Neural-network predictions:

| Crystal | Space group | Case | Functional | Remark | Result |
|---|---|---|---|---|---|
| amorphous Sr42Si31Al27 oxide | - | - | ML-r²SCAN | a learned potential made the glass | predicted band gap (tail states included) 4.13 eV |
| C2H8NO3P | P212121 | - | ML-r2SCAN+rVV10 | - | predicted electronic band gap 6.37 eV |
| non-crystalline AlBGeO$_{x}$ (Al:B:Ge = 56:38:6) | - | - | ML-r2SCAN+rVV10 | a learned potential made the glass | mass density (ρ) 2.83 g cm⁻³ |
| Nb(110)/rock salt-type TiC(110) interface | - | - | ML-r2SCAN+rVV10 | this method failed a lab check | work of interfacial separation per unit area 5.36 J/m² |
| CaTe | Fm-3m | Te migration by the vacancy mechanism, charge: -2, path: the easiest | ML-HSE06 on a learned potential's paths | - | migration barrier E$_{m}$ 2.01 eV |
| Ag$_{4}$P$_{2}$O$_{7}$ | No. 2 | - | ML-HSE | without LO-TO splitting | highest optical phonon frequency at Γ 1126 cm-1 |
| Al0.125Ga0.875Sb/AlAs on InP0.5625Sb0.4375(001) | - | - | ML-HSE06 + spin-orbit coupling | this method failed a lab check | valence band offset E$_{v}$(first layer) − E$_{v}$(second layer) 0.73 eV |
| Sn$_{3}$W$_{2}$CuY$_{2}$La | No. 38 | - | ML-r²SCAN | - | bare plasma frequency ω$_{pl}$ 2.03 eV |
| V$_{2}$InNa$_{3}$O$_{8}$ | No. 58 | neutral O vacancy ($\mathrm{Vac_{O}}$), O-rich regime | ML-r²SCAN | - | formation energy 4.74 eV |
| UGa$_{2}$PbCl$_{8}$ | No. 10 | - | ML-r2SCAN+rVV10 | - | formation energy from the elements -1.50 eV per atom |
| CsPuSi$_{3}$W$_{3}$O$_{19}$ | No. 2 | - | ML-HSE | - | predicted electronic band gap 3.11 eV |
| Ca6AlGa2Ag3O12 | P6222 | - | ML-r²SCAN | - | ε$_{s}$ 12.7 |